Approximate values from a learned model for possibly hypothetical materials (not calculations):

ML-r2SCAN predicts that the (110) face of Fr2Mo3O10 (C2/c) has an ionization energy of 6.97 eV.
ML-r²SCAN+rVV10 predicts that the (102) surface of AgZn2GaTe4 (I-42m) has an ionization energy of 5.33 eV.
ML-r2SCAN predicts that the (110) face of Cs2LiCo(CN)6 (Fm-3m) has an ionization energy of 7.75 eV.
ML-r2SCAN predicts that the (001) face of Rb2Li2ZrO4 (Cmce) has an ionization energy of 4.10 eV.
ML-r²SCAN+rVV10 predicts that the (110) face of Zn2Cd3TeSe3S (P-1) has an ionization energy of 5.90 eV.
ML-r²SCAN+rVV10 gives the (01-18) surface of Ba4TeSe3 (R-3m) an ionization energy of 4.35 eV.
ML-r²SCAN+rVV10 predicts that the (010) face of Rb3InSbAs (Ima2) has an ionization energy of 2.19 eV.
ML-r2SCAN predicts that the (001) face of K2Mg5B4N8 (C2/c) has an ionization energy of 2.87 eV.
ML-r²SCAN+rVV10 gives the (10-14) surface of Ba3LaBiS6 (R-3c) an ionization energy of 4.42 eV.
ML-r2SCAN predicts that the (0001) surface of K3Ag3Pb2 (R-3m) has an ionization energy of 2.65 eV.
ML-r²SCAN+rVV10 predicts that the (102) face of Zn2GeSnAs4 (I-42m) has an ionization energy of 5.06 eV.
ML-r²SCAN+rVV10 gives the (110) surface of Na2SnTeO6 (Fm-3m) an ionization energy of 6.90 eV.
ML-r2SCAN gives the (111) surface of V2TiO4 (Fddd) an ionization energy of 3.03 eV.
ML-r2SCAN predicts that the (110) face of LiYAlVN4 (I-4) has an ionization energy of 4.24 eV.
ML-r²SCAN+U predicts that the (0001) face of LuScO3 (lutetium scandate) (P-6c2) has an ionization energy of 6.01 eV.
ML-r²SCAN+rVV10 gives the (100) face of InFeIClO2 (P4/n) an ionization energy of 6.34 eV.
ML-r2SCAN predicts that the (100) surface of Tb2O(SeO3)2 (P42/ncm) (remark: 4f levels left out) has an ionization energy of 6.94 eV.
ML-r2SCAN gives the (100) surface of Ca6Mg2Al3Tl4Ag3Se16 (P-1) an ionization energy of 5.20 eV.
ML-r2SCAN predicts that the (11-20) surface of Ba2BiNbSe6 (R-3) has an ionization energy of 5.43 eV.
ML-r2SCAN predicts that the (107) face of RaSr2Ti2O7 (I4/mmm) has an ionization energy of 4.88 eV.
ML-r²SCAN+rVV10 gives the (02-21) face of CaHfN2 (R-3m) an ionization energy of 3.41 eV.
ML-r2SCAN gives the (11-23) face of La2AlScO6 (R-3) an ionization energy of 6.13 eV.
ML-r2SCAN gives the (10-14) face of LiZn4P3 (R-3m) an ionization energy of 4.21 eV.
ML-r²SCAN+rVV10 predicts that the (0001) surface of LaHgAsTe (P-3m1) has an ionization energy of 5.98 eV.